Surrogate-model predictions for possibly hypothetical materials.

amorphous Si67Ta25Zr8 oxide by ML-r²SCAN+rVV10 (remark: a learned potential made the glass) → energy of formation -3.02 eV atom⁻¹
Ga2Ti2O7 (I4/m) by ML-r2SCAN → hole effective mass m<sub>h</sub>* 2.66 m0
orthorhombic InLa<sub>5</sub>Y<sub>2</sub> (Fmm2, No. 42) by ML-r2SCAN → room-temperature resistivity 156 μΩ cm
LaRh(001) (Cmcm) contact to Ba<sub>2</sub>SnO<sub>4</sub>(001) (I4/mmm) by ML-r²SCAN+rVV10 with HSE06 band edges (remark: this method failed a lab check) → n-type Schottky barrier 0.43 eV